Estimates for ideal, clean interfaces

{"compound": "Ag(100) [Fm-3m] grown on CsGeI3(11-20) [R3m]", "method": "surrogate r²SCAN+rVV10", "remark": "this method failed a lab check: work of separation", "work of interfacial separation [J m⁻²]": 0.45}
{"compound": "TaC(100) [Fm-3m] grown on CuPN2(101) [I-42d]", "method": "surrogate r²SCAN+rVV10", "remark": "this method failed a lab check: work of separation", "work of interfacial separation [J m⁻²]": 2.18}